Neural-network predictions for possibly hypothetical materials:

| formula | symmetry | system | theory | remark | ε(+1/0) − Ev [eV] |
|---|---|---|---|---|---|
| cubic Cd₄TeSe₃ | #215 | niobium on the tellurium site (Nb_Te) | ML-DD-RSH-CAM | further charges may be stable | 1.08 |